Learned estimates of DFT results for materials that may not exist (not first-principles results)

* Ta<sub>4</sub>FeGeB<sub>2</sub> (No. 140): ML-r2SCAN meta-GGA elastic stiffness constant C<sub>12</sub> 146 GPa